Crystal; Space group; Case; Method; Lattice thermal conductivity κ_pure of isotopically pure material [W m-1 K-1]
CdZn4Se4S; Pc; at 300 K; ML-r2SCAN; 8.4